ML-r²SCAN+rVV10 gives the (101) surface of C17H14N2O3 in P-1 an IP of 5.5 eV. ML-r²SCAN predicts that the (0001) face of Er1 Li1 S2 in R-3m (remark: 4f levels left out) has an IP of 4.8 eV. ML-r²SCAN predicts that the (10-14) face of Bi1 Na1 S1 Te1 in R3m has an IP of 4.9 eV. ML-r²SCAN predicts that the (110) surface of Cd9In14GeS32 in Cmm2 has an IP of 6.1 eV. ML-r²SCAN+D4 predicts that the (01-18) face of Sb1 Se1 Si1 in R-3m has an IP of 4.9 eV. ML-r²SCAN+rVV10 gives the (100) face of Cs2 Hg1 Sn1 Te4 in I-42m an IP of 5.3 eV. ML-r²SCAN predicts that the (201) surface of Gd2(CN2)NCl in Cmmm has an IP of 4.5 eV. ML-r²SCAN+rVV10 predicts that the (001) face of Be4 Se1 Te3 in P-4m2 has an IP of 5.6 eV. ML-r²SCAN gives the (11-20) face of F6 K1 P1 in R-3 an IP of 9.7 eV. ML-r²SCAN predicts that the (010) face of Hg1 S3 Zn2 in Cc has an IP of 6.2 eV. ML-r²SCAN gives the (100) face of O7 Sr2 Ta2 in C2/m an IP of 5.8 eV. ML-r²SCAN predicts that the (101) face of Li3 O4 V1 in I-42m has an IP of 6.2 eV. ML-PBEsol predicts that the (-125) face of Al2 Be2 Mg1 N8 Si2 Ti1 in P-1 has an IP of 5.0 eV. ML-r²SCAN+rVV10 predicts that the (10-10) face of As2 K3 O6 Y1 in P-3m1 has an IP of 4.2 eV. ML-r²SCAN+rVV10 gives the (101) surface of BaSrSn in Pnma an IP of 2.6 eV. ML-r²SCAN gives the (100) face of Sc5 Sm1 Te10 Tl2 in C2/m (remark: 4f levels left out) an IP of 4.8 eV. ML-r²SCAN+U predicts that the (100) face of Al1 Co1 In2 O6 in Amm2 has an IP of 6.2 eV. ML-r²SCAN predicts that the (321) surface of Hf15TiO32 in Im-3m has an IP of 6.7 eV. ML-r²SCAN+rVV10 gives the (100) surface of Cd2InPSe2 in Cmc21 an IP of 5.8 eV. ML-r²SCAN+rVV10 gives the (001) face of Ce1 I2 Te2 in C2/m an IP of 5.7 eV. ML-r²SCAN predicts that the (100) face of Ca3 N2 in Pn-3m has an IP of 2.2 eV. ML-r²SCAN+rVV10 predicts that the (10-1) face of H4 Sn1 in C2/c has an IP of 7.8 eV. ML-r²SCAN gives the (112) surface of Sr2InTaO6 in P-1 an IP of 6.1 eV. ML-r²SCAN+rVV10 gives the (001) face of Cl4 Cu1 Li1 in C2/c an IP of 8.0 eV. ML-r²SCAN+rVV10 gives the (010) face of Bi1 Mg2 O6 V1 in Cmcm an IP of 6.6 eV. ML-r²SCAN gives the (11-1) face of Cs2 Na1 O4 V1 in C2/m an IP of 4.3 eV. ML-r²SCAN predicts that the (0001) face of B2 O3 in P-62c has an IP of 8.2 eV. ML-r²SCAN+rVV10 gives the (100) face of Cd1 Rb2 Sn1 Te4 in I-42m an IP of 5.5 eV. ML-r²SCAN gives the (101) face of Ba2 Sn1 Te5 in Pnma an IP of 4.4 eV. ML-r²SCAN gives the (11-23) face of As3 La1 Mg3 in R-3 an IP of 4.3 eV. ML-r²SCAN gives the (11-20) surface of MgSrO2 in P3m1 an IP of 4.0 eV. ML-r²SCAN+D4 predicts that the (102) face of Bi1 I4 Li1 in P2/m has an IP of 6.4 eV.